Within ML-DFT-HSE06, the cesium indium telluride CsInTe₂ (C2/m, No. 12) is found to have an estimated band-gap energy of 2.14 eV.
Within an ML model of a dielectric-dependent hybrid+SOC, a β-Al₁.₂₅In₀.₅Ga₀.₂₅O₃/β-Al₀.₂₅In₀.₂₅Ga₁.₅O₃ heterostructure, strained to β-Ga₂O₃ (2̄01) (remark: this method failed a lab check) is found to have a valence-band offset (β-Al₁.₂₅In₀.₅Ga₀.₂₅O₃ minus β-Al₀.₂₅In₀.₂₅Ga₁.₅O₃) of -0.03 eV.
Ta₁₈.₈Ge₇Pb₄.₈Ti₁.₃O₆₈.₂ glass was studied in ML-DFT-r2SCAN (remark: a learned potential made the glass), where its static relative permittivity equals 16.4.
Within ML-r2SCAN+rVV10, RhH₄C₆O₃ (P1̄, No. 2) is found to have an average electron effective mass of 5.7 m0.
a (001)-oriented Os₂Te₃Se surface (P2₁, No. 4) was studied in ML-DFT-r2SCAN, where its IP equals 4.89 eV.
Within an ML model of the study of a defect (r2SCAN, against HSE06's band edges), Heᵢ in barium oxide BaO (P6₃/mmc, No. 194) (remark: further charges may be stable) is found to have a defect formation energy at mid-gap under the most favorable growth conditions of 1.15 eV.
an Os(0001) contact to PtSe₂ monolayer was studied in ML-r2SCAN+rVV10, where its work of adhesion W_adh for rigid separation equals 1.75 J m⁻².
a (210)-oriented Pb₃SbO surface (Pm3̄m, No. 221) was studied in ML-r2SCAN+rVV10, where its work function φ equals 3.94 eV.
a tetragonal K₂PdCl₄(001)/rhombohedral Bi₂Se₃(0001) stack was studied in ML-r2SCAN+rVV10 (remark: this method failed a lab check), where its ideal work of separation equals 0.15 J m⁻².
The rubidium–vanadium anti-site defect pair in V₂RbSbO₈ (Pnma, No. 62) (charge: 0) was studied in ML-DFT-r2SCAN, where its antisite pair formation energy (nearby sites) equals 5.27 eV.
The titanium–cobalt anti-site defect pair in titanium cobalt oxide TiCoO₃ (R3̄, No. 148) (charge: 0) was studied in ML-r2SCAN+U, where its antisite pair formation energy (nearby sites) equals 1.13 eV.
Zn₄₀.₈Zr₆.₁O₅₃.₁ glass was studied in ML-DFT-r2SCAN (remark: a learned potential made the glass), where its static relative permittivity equals 14.4.
a TiN(110) contact to SnSe monolayer was studied in ML-r2SCAN+rVV10 with HSE06 band edges (remark: this method failed a lab check), where its n-SBH equals 0.80 eV.
In on Sn's site in Ta2RuPtSn2 (I-42d) was studied in ML-r2SCAN with HSE06 band edges (remark: further charges may be stable), where its acceptor ionization energy (0/-1) equals 0.00 eV.
Within ML-r2SCAN+rVV10, a tetragonal HgCdTe₂(001) [zincblende (100)]/rhombohedral MgAl₂Se₄(0001) stack (remark: this method failed a lab check) is found to have an ideal work of separation of 0.18 J m⁻².
Cs2NaCaI6 (P-3m1) was studied in ML-DFT-HSE06, where its estimated band-gap energy equals 0.11 eV.